Approximate values from a learned model for real and hypothetical materials (not calculations)

We ran ML-r2SCAN with HSE06's shift on Ga$_{40}$In$_{8}$Se$_{52}$ glass (remark: a learned potential made the glass; this method failed a lab check) and found that its estimated optical band gap (Tauc) is 1.45 eV.